monoclinic Ca₂Ge₅N₈ [Cc], at 300 K by ML-DFT-r2SCAN → lattice thermal conductivity κl in the c direction 5 W/m·K